Estimates, from a fitted model

Columns: ML-estimated Young modulus [gigapascals]; ML-estimated θ_D [K]
double perovskite Ba2LuTaO6: 226 421
Mn2Al: 244 576
Zr0.79Y0.21O1.926: 222 555
Co2.21MnGa0.79: 203 397
Yb3Si2Sb4: 67 199
Tb6Fe2Co5Si8: 184 409
HfZrMoC3: 430 616
ZrAu: 165 267